ML-r2SCAN+rVV10 with HSE06 band edges gives F-43m InP (110) with a Pbcn MgNb2O6 (100) overlayer a valence band lineup (MgNb2O6 measured from InP) of -2.5 eV.

ML-r2SCAN+rVV10 with HSE06 band edges gives Pn-3m Cu2O (111) with an I4/mmm Sr3Ti2O7 (001) overlayer a valence band lineup (Sr3Ti2O7 measured from Cu2O) of -1.7 eV.

ML-r2SCAN+rVV10 with HSE06 band edges gives P4/ncc Sr3SiO5 (100) with a Pca2_1 ZrO2 (100) overlayer a valence band lineup (ZrO2 measured from Sr3SiO5) of -1.9 eV.

ML-r2SCAN+rVV10 with HSE06 band edges gives P63/mmc WS2(0001) on Fd-3m Si(100), fit 3 a valence band lineup (WS2 measured from Si) of -0.2 eV.

ML-r2SCAN+rVV10 with HSE06 band edges predicts that I-42d CuInSe2 (110) with an Immm Na2PtO2 (001) overlayer has a valence band lineup (Na2PtO2 measured from CuInSe2) of 0.1 eV.

ML-r2SCAN+rVV10 with HSE06 band edges gives F-43m SiC (100) with a P3_121 BaZnO2 (01-12) overlayer a valence band lineup (BaZnO2 measured from SiC) of -1.5 eV.

ML-r2SCAN+rVV10 with HSE06 band edges gives P-43m Cu3VSe4 (110) with a R-3 CaSnO3 (0001) overlayer a valence band lineup (CaSnO3 measured from Cu3VSe4) of -2.3 eV.

ML-r2SCAN+rVV10 with HSE06 band edges gives Pm-3m BaSnO3(110) on P-4m2 InGaAs2(100) [zincblende (110)], fit 2 a valence band lineup (BaSnO3 measured from InGaAs2) of -3.0 eV.

ML-r2SCAN+rVV10 with HSE06 band edges gives F-43m GaN (111)A with a F-43m GaP (110) overlayer, lattice match 2 a valence band lineup (GaP measured from GaN) of 1.3 eV.

ML-r2SCAN+rVV10 with HSE06 band edges predicts that P2/c GdTaO4 (010) with an Ia-3 La2O3 (110) overlayer, lattice match 2 (remark: 4f levels left out) has a valence band lineup (La2O3 measured from GdTaO4) of 1.3 eV.

ML-r2SCAN+rVV10 with HSE06 band edges predicts that F-43m ZnS (110) with a P2_1/c La2SiO5 (100) overlayer has a valence band lineup (La2SiO5 measured from ZnS) of -1.5 eV.

ML-r2SCAN+rVV10 with HSE06 band edges predicts that P6_3/mmc MoTe2 (0001) with a R-3m RbPrSe2 (10-14) overlayer (remark: 4f levels left out) has a valence band lineup (RbPrSe2 measured from MoTe2) of 0.0 eV.

ML-r2SCAN+rVV10 with HSE06 band edges gives P42/nmc HfO2(101) on Cmcm InI(010) a valence band lineup (HfO2 measured from InI) of -3.5 eV.

ML-r2SCAN+rVV10 with HSE06 band edges gives P31c Ge3Sb4 (10-10) with a Pn-3m SiC2N4 (110) overlayer a valence band lineup (SiC2N4 measured from Ge3Sb4) of -2.6 eV.

ML-r2SCAN+rVV10 with HSE06 band edges predicts that P2_1/m ZrS3 (001) with a P2_1/c As2Se3 (010) overlayer has a valence band lineup (As2Se3 measured from ZrS3) of 1.0 eV.

ML-r2SCAN+rVV10 with HSE06 band edges predicts that Fm-3m BaS (100) with a F-43m ScPtSb (100) overlayer has a valence band lineup (ScPtSb measured from BaS) of 2.9 eV.

ML-r2SCAN+rVV10 with HSE06 band edges gives F-43m CaO (100) with a P4/nmm PbClF (001) overlayer a valence band lineup (PbClF measured from CaO) of -1.8 eV.

ML-r2SCAN+rVV10 with HSE06 band edges predicts that F-43m ZrCoBi (100) with a R-3m RbHoS2 (10-14) overlayer (remark: 4f levels left out) has a valence band lineup (RbHoS2 measured from ZrCoBi) of -2.1 eV.

ML-r2SCAN+rVV10 with HSE06 band edges predicts that I-42d CuInSe2 (110) with a P3_121 Te (10-10) overlayer has a valence band lineup (Te measured from CuInSe2) of 0.4 eV.

ML-r2SCAN+rVV10 with HSE06 band edges predicts that R-3 NiTiO3 (0001) with a R-3 MnTiO3 (10-14) overlayer has a valence band lineup (MnTiO3 measured from NiTiO3) of 0.7 eV.

ML-r2SCAN+rVV10 with HSE06 band edges gives R-3m Sb2Te2Se(0001) on P21/m HfS3(001) a valence band lineup (Sb2Te2Se measured from HfS3) of 1.7 eV.

ML-r2SCAN+rVV10 with HSE06 band edges gives I-42d CuInS2 (101) with an I4/mmm BaO2 (110) overlayer, lattice match 2 a valence band lineup (BaO2 measured from CuInS2) of -0.4 eV.

ML-r2SCAN+rVV10 with HSE06 band edges predicts that P4mm PbTiO3 (100) with a Pa-3 SrN2O6 (100) overlayer has a valence band lineup (SrN2O6 measured from PbTiO3) of -2.6 eV.

ML-r2SCAN+rVV10 with HSE06 band edges gives Pnma MgB4 (100) with a F-43m BeS (110) overlayer a valence band lineup (BeS measured from MgB4) of -3.2 eV.

ML-r2SCAN+rVV10 with HSE06 band edges gives P4/mbm RbAlF4(100) on Pnma LaYO3(100) a valence band lineup (RbAlF4 measured from LaYO3) of -3.8 eV.

ML-r2SCAN+rVV10 with HSE06 band edges predicts that Pm-3m BaSnO3 (110) with an I4mm Pb2ZrTiO6 (100) [perovskite (110)] overlayer, lattice match 2 has a valence band lineup (Pb2ZrTiO6 measured from BaSnO3) of 1.0 eV.

ML-r2SCAN+rVV10 with HSE06 band edges gives P4/nmm BiOF (001) with a R-3m RbLuS2 (0001) overlayer a valence band lineup (RbLuS2 measured from BiOF) of 4.0 eV.

ML-r2SCAN+rVV10 with HSE06 band edges gives P4_32_12 Cu2S (101) with a P4/nmm WO3 (001) overlayer, lattice match 2 a valence band lineup (WO3 measured from Cu2S) of -1.8 eV.

ML-r2SCAN+rVV10 with HSE06 band edges predicts that Cmcm CsCuO (110) with a P-3m1 Ge2As2Te5 (0001) overlayer has a valence band lineup (Ge2As2Te5 measured from CsCuO) of 0.1 eV.

ML-r2SCAN+rVV10 with HSE06 band edges gives Fm-3m SrO (100) with a Fd-3m Si (110) overlayer a valence band lineup (Si measured from SrO) of 2.5 eV.

ML-r2SCAN+rVV10 with HSE06 band edges predicts that Pbam Ca2SnO4 (010) with a P-3m1 TiS2 (0001) overlayer has a valence band lineup (TiS2 measured from Ca2SnO4) of 1.3 eV.

ML-r2SCAN+rVV10 with HSE06 band edges predicts that Fm-3m Mg2Si (111) with a R-3m Bi2Te3 (0001) overlayer has a valence band lineup (Bi2Te3 measured from Mg2Si) of -1.0 eV.